# Estimates from a network trained on simulations for possibly hypothetical materials (not simulated directly)

When triclinic Li4Th2Zn3Te12Pb3 (space group P-1) is calculated with ML-r2SCAN+rVV10, the volumetric mass density is 6.58 g/cm^3.